Estimates for ideal, clean interfaces

Fm$\bar{3}$m Ir(111) deposited on Pm$\bar{3}$m TmAu(111); surrogate r2SCAN+rVV10; work of separation 3.9 J/m²
P6$_3$/mmc C(0001) deposited on Fd$\bar{3}$m LuRh$_2$(100); surrogate r2SCAN+rVV10; work of separation 1 J/m²
P63/mcm Zr5Si3(10-10) on Pnma YScO3(100); surrogate r2SCAN+rVV10 (remark: this method failed a lab check: work of separation); work of separation 2.2 J/m²
Pm-3m LiTl(111) on Fm-3m CsF(110); surrogate r2SCAN+rVV10 (remark: this method failed a lab check: work of separation); work of separation 0.9 J/m²
P$\bar{3}$m1 Ag$_2$F(01$\bar{1}$1) deposited on Pnma SrZnO$_2$(100); surrogate r2SCAN+rVV10 (remark: this method failed a lab check: work of separation); work of separation 0.8 J/m²
Pm$\bar{3}$m Pd$_3$Sn(100) deposited on P$\bar{3}$m1 Co$_2$AlSi$_2$(01$\bar{1}$1); surrogate r2SCAN+rVV10; work of separation 3.6 J/m²
P6$_3$/mmc WB$_2$(0001) deposited on Pm$\bar{3}$m LaMg(111); surrogate r2SCAN+rVV10; work of separation 3 J/m²
P6$_3$/mmc Tc(10$\bar{1}$1) deposited on Pm$\bar{3}$m Cu$_3$Au(111); surrogate r2SCAN+rVV10; work of separation 4 J/m²
Fd-3m SrPd2(100) on Pnma Ir2Si(100); surrogate r2SCAN+rVV10; work of separation 3 J/m²
P4/mmm NbRu(101) deposited on I4/mmm MoSi$_2$(101); surrogate r2SCAN+rVV10; work of separation 4.4 J/m²
P6$_3$/mmc Ru(10$\bar{1}$0) deposited on Cmcm NbB(010); surrogate r2SCAN+rVV10; work of separation 5.7 J/m²
P6$_3$/mmc NiAs(10$\bar{1}$0) deposited on P2$_1$/c As$_2$Se$_3$(010); surrogate r2SCAN+rVV10 (remark: this method failed a lab check: work of separation); work of separation 0.3 J/m²
P6$_3$/mmc Re(0001) deposited on Fd$\bar{3}$m ZnAl$_2$S$_4$(110); surrogate r2SCAN+rVV10 (remark: this method failed a lab check: work of separation); work of separation 1.7 J/m²
Pm$\bar{3}$n Nb$_3$Ge(100) deposited on P$\bar{1}$ Mg$_2$V$_2$O$_7$(010); surrogate r2SCAN+rVV10 (remark: this method failed a lab check: work of separation); work of separation 1.9 J/m²
Fm$\bar{3}$m Ir(111) deposited on Pnma Ir$_3$Si$_4$(100); surrogate r2SCAN+rVV10; work of separation 4.1 J/m²
P$\bar{3}$m1 Ta$_2$C(10$\bar{1}$0) deposited on P$\bar{3}$m1 La$_2$O$_2$Se(01$\bar{1}$1); surrogate r2SCAN+rVV10 (remark: this method failed a lab check: work of separation); work of separation 1.9 J/m²
P6$_3$/mmc GaS(0001) deposited on Pmn2$_1$ Ag$_3$PS$_4$(100); surrogate r2SCAN+rVV10; work of separation 0.3 J/m²
Pm$\bar{3}$m VRh$_3$(110) deposited on Fd$\bar{3}$m SrPd$_2$(100); surrogate r2SCAN+rVV10; work of separation 3.5 J/m²
Y(0001) coating on Al-terminated LiAlO$_2$(101); surrogate r2SCAN+rVV10 (remark: this method failed a lab check: a work of adhesion's change between two substrates); work of separation 2.5 J/m²
R$\bar{3}$m CdCl$_2$(0001) deposited on R$\bar{3}$m RbHoS$_2$(0001); surrogate r2SCAN+rVV10; work of separation 0.2 J/m²
P3$_2$21 SiO$_2$(10$\bar{1}$0) deposited on F$\bar{4}$3m AlSb(110); surrogate r2SCAN+rVV10; work of separation 1.8 J/m²
P4/mmm FePt(001) on Fm-3m Na2S(110); surrogate r2SCAN+rVV10 (remark: this method failed a lab check: work of separation); work of separation 1.5 J/m²
P6/mmm NbB$_2$(0001) deposited on P$\bar{3}$m1 PtTe$_2$(0001); surrogate r2SCAN+rVV10; work of separation 2.3 J/m²
R$\bar{3}$m Y$_2$C(0001) deposited on Pm$\bar{3}$m Cu$_3$Au(111); surrogate r2SCAN+rVV10; work of separation 3 J/m²
Pnma Nb$_2$C(100) deposited on Pnnm In$_4$Se$_3$(100); surrogate r2SCAN+rVV10 (remark: this method failed a lab check: work of separation); work of separation 2.5 J/m²
Fm$\bar{3}$m Co$_2$MnSi(111) deposited on P$\bar{3}$m1 CaMg$_2$As$_2$(0001); surrogate r2SCAN+rVV10 (remark: this method failed a lab check: work of separation); work of separation 1.9 J/m²
P6$_3$/mmc Hf(0001) deposited on I4/mmm Pt$_2$Si(112); surrogate r2SCAN+rVV10; work of separation 4.6 J/m²
P4/mmm Ba$_2$Nb$_5$O$_9$(001) deposited on Pnma PtSi(011); surrogate r2SCAN+rVV10; work of separation 1.5 J/m²
P6$_3$/mmc PtSn(10$\bar{1}$1) deposited on Pnma PtGe(001); surrogate r2SCAN+rVV10; work of separation 2.3 J/m²
P4/nmm SrTiN2(001) on P4/nmm SnO(001); surrogate r2SCAN+rVV10; work of separation 0.5 J/m²
Pm$\bar{3}$m HoTl(110) deposited on P4$_2$/n Zr$_3$Ge(100); surrogate r2SCAN+rVV10; work of separation 2.7 J/m²
Fm$\bar{3}$m DyH$_2$(110) deposited on I23 Bi$_{12}$SiO$_{20}$(110); surrogate r2SCAN+rVV10 (remark: this method failed a lab check: work of separation); work of separation 1.8 J/m²